Machine-learning estimates, not calculations

P at a C site next to a Te_Si substitution in 4H-SiC was studied in ML-HSE06 (remark: shallow levels aren't counted), where its +3/+1 level, VBM-referenced equals 1.54 eV.
A Co interstitial beside Ca at a Ga site in α-GaN was studied in surrogate HSE06, where its energy released by the reaction Ca_Ga(-1) + Co_i(+2) → Ca_Ga–Co_i(+1) equals 1.39 eV.